Estimates, from a fitted model

# ML-estimated work function [electronvolts]; ML-estimated formation enthalpy [eV per atom]; ML-estimated Debye temperature [K]
KGdSiS4: 4.30, -1.66, 240
TbBi3: 3.97, -0.54, 130
Hf4Ti0.02Ta0.98C4.7: 3.96, -1.04, 550
CsSm2Cu0.98Ag0.02Se4: 3.79, -1.71, 210
Te0.03Se0.97: 4.99, 0.02, 150
PdCo3: 4.75, -0.03, 400
Sr2P: 2.69, -1.00, 230
La0.5Ce0.5B6.09: 2.42, -0.55, 720
TcH6WNCl3 [Pc]: 4.80, -0.51, 230
PbBi1.36Sb0.64Te4: 5.11, -0.22, 160
La0.55Sr0.45B6: 2.62, -0.47, 840
Cr9FePt3: 4.53, -0.13, 400
SrBi6: 3.87, -0.28, 110
TiMn2OF6: 5.07, -3.13, 410
TlBi0.74Sb0.26Te2: 4.76, -0.25, 160
TaGa6: 4.37, -0.15, 280
Bi0.77Sb1.23S3: 5.06, -0.30, 200
TlBi0.52Sb0.48Te2: 4.75, -0.24, 160
CsAs2Ru2 [I4/mmm]: 1.87, -0.47, 220
In0.04Mg0.96: 3.65, -0.02, 370
PbBi0.7Sb1.3Te4: 5.10, -0.20, 160
LiMg2CI3N2: 4.62, -0.87, 190
La0.13Sr0.87O6: 5.20, -0.82, 260
La1.69Sr1.31Mn2O7: 3.85, -2.97, 450
W0.765Zn1.98Ga0.02: 4.35, 0.02, 340
CuAu2 [Fm-3m]: 5.06, -0.04, 200